{"compound": "Mn2WO6", "space_group": "P-31m", "method": "ML-r²SCAN", "⟨ħω_LO⟩ [meV]": 72}
{"compound": "AsOF", "space_group": "Pbca", "method": "ML-r2SCAN+rVV10 and r2SCAN", "⟨ħω_LO⟩ [meV]": 57}